Estimated by a model fitted to DFT

With surrogate HSE06, we obtain for Be on Hf's site next to Mg on Hf's site in polar orthorhombic HfO2 (remark: shallow levels aren't counted) a transition level above valence band (-1/-2) of 1.6 eV. Calculations on the nearest-neighbour pair of the Al_O substitutional defect and a single Y atom replacing Al in alpha-Al2O3 with ML-estimated HSE06 (remark: shallow levels aren't counted) yield a ε(+3/+1) − E_V of 3.76 eV. With surrogate HSE06, we obtain for Y in place of one Ga atom beside substitutional Re on the Ga sublattice in wurtzite GaN [P63mc] (remark: shallow levels aren't counted) a ε(0/-1) referenced to the valence band edge of 3.03 eV. With ML-predicted HSE06, we obtain for the Ba_Zr-Nb_Zr complex in monoclinic ZrO2 (remark: shallow levels aren't counted) a ε(+1/-1) above the valence band maximum of 1.43 eV.